These calculated values have been blurred a little, so none is exact.

The conduction offset (film less substrate) for the SrGa2Te4(010)/TaVO5(010) heterointerface, according to approximate r²SCAN+rVV10 with HSE06 band edges, is about 1.38 eV.
For R3m MoS2(0001) on P42/nmc ZrO2(101), the approximate r²SCAN+rVV10 with HSE06 band edges conduction offset (film less substrate) is -1.7 eV.
Based on approximate r2SCAN, the migration barrier (along [0 1 0]) for diffusion of interstitial arsenic in Ga2O3 (gallia) (#12, β-phase, +3 charge state) is estimated at about 0.45 eV.
If approximate r²SCAN+rVV10 with HSE06 band edges is used for the LaCuO2(01-12)/HgCdO2(11-1) heterointerface, the resulting valence offset (film less substrate) is about 0.4 eV.
In the case of diffusion of the Ti_La-v_La complex in La2O3 (lanthanum(III) oxide) (#164, hexagonal, -2 charge state), the upper bound on the migration barrier (in all three dimensions) from approximate r2SCAN is 3.30 eV.
The predicted segregation energy from the bulk for Sb for Si in plane 3 (site 3, with 4 Si as neighbours) at a contact of amorphous Ni0.50Si0.50 on Si, sample 4, using approximate HSE06 + SOC, is -0.70 eV.
This section concerns Ti_Al–Y_Al in AlN (aluminium nitride), whose binding energy (positive if they attract) (Ti_Al(-1) + Y_Al(0) → Ti_Al–Y_Al(-1)) in approximate HSE06 is about 0.34 eV.
As for N_O–Zr_La in hexagonal lanthanum(III) oxide, the metastable transition level above valence band (+4/+3) with approximate r2SCAN comes out at about 0.3 eV.
Note that the approximate r²SCAN+rVV10 unrelaxed work of separation for the Ti(11-20)/1L MoSe2 junction (remark: the sheet didn't stay whole) is about 3.5 J/m².
Within the approximate r2SCAN approximation, the segregation energy (from the interior of Si0.5Ge0.5) for tin substituted for germanium or silicon at the interface of Si0.5Ge0.5 grown on Si(001) (0.84×10¹⁴/cm²) (remark: the alloy is an ordered stand-in) takes the value -0.02 eV.
When a (10-13) grain boundary in Ru with a vacancy at the expanded site is treated with approximate r²SCAN (Ansatz, relaxing), the segregation energy per defect is about -0.06 eV.
